Estimates for ideal, clean interfaces

compound & functional & remark & work of separation W$_{sep}$ [J m-2] \\
\hline
Fm-3m Pb(100) on P4/nmm LiOH(001) & ML-estimated r²SCAN+rVV10 & this method failed a lab check: work of separation & 0.33 \\
B$_{13}$C$_{2}$(0001)/K$_{2}$SO$_{4}$(100) interface & ML-estimated r²SCAN+rVV10 & this method failed a lab check: work of separation & 0.65 \\
CdF$_{2}$(110)/ZnF$_{2}$(100) interface & ML-estimated r²SCAN+rVV10 & - & 0.74 \\
Rh(100)/Si(100) interface & ML-estimated r²SCAN+rVV10 & this method failed a lab check: work of separation & 5.72 \\
Pm-3m CuAu3(111) on Fm-3m LiBr(110) & ML-estimated r²SCAN+rVV10 & this method failed a lab check: work of separation & 0.43 \\
LaPb$_{3}$(110)/orthorhombic SrZrO$_{3}$(001) interface & ML-estimated r²SCAN+rVV10 & this method failed a lab check: work of separation & 1.05 \\
Ir(001)/MoSi-terminated Mo$_{3}$Si(001) (A15 structure) & ML-estimated r²SCAN+rVV10 & this method has passed no lab check, and failed one on pairs that react & 5.35 \\
Pnma SrNbO3(101) on Pm-3m TaIr3(110) & ML-estimated r²SCAN+rVV10 & - & 3.16 \\
Pd(111)/NiSi(210) (MnP structure) & ML-estimated r²SCAN+rVV10 & this method has passed no lab check, and failed one on pairs that react & 3.92 \\
Pm-3m LaB6(111) on Fm-3m PbS(100) & ML-estimated r²SCAN+rVV10 & this method failed a lab check: work of separation & 0.72 \\
Pt$_{3}$Sn(111)/Co-terminated CoSi(111) (FeSi structure) & ML-estimated r²SCAN+rVV10 & this method has passed no lab check, and failed one on pairs that react & 3.07 \\
Pd(111) on ZrSi(210) (FeB structure) & ML-estimated r²SCAN+rVV10 & this method has passed no lab check, and failed one on pairs that react & 3.96 \\
LaPd$_{3}$(100)/Pr$_{2}$O$_{2}$Se(0001) interface & ML-estimated r²SCAN+rVV10 & this method failed a lab check: work of separation & 1.42 \\
CoPt(100)/NbSb$_{2}$(20$\bar{1}$) interface & ML-estimated r²SCAN+rVV10 & - & 3.25 \\
InS(010)/KSmS$_{2}$(10$\bar{1}$1) interface & ML-estimated r²SCAN+rVV10 & - & 0.58 \\
CuSe$_{2}$(010)/CaSnF$_{6}$(11$\bar{2}$0) interface & ML-estimated r²SCAN+rVV10 & this method failed a lab check: work of separation & 0.27 \\